Estimates, from a fitted model

Similarly, the ML-estimated lattice thermal conductivity of GaGeTe3 is 1.58 W/(m K).
Key facts about Ag2SrNa2As2
• ML-estimated lattice part of the thermal conductivity: 1.7 W/(m K)